Approximate values from a learned model for possibly hypothetical materials (not first-principles results).

Q: What does ML-r²SCAN+rVV10 give for P-3m1 BaMg2P2(0001) on I4/mmm SnF4(001) (remark: this method failed a lab check)?
A: The interface separation energy is 1.03 J m⁻².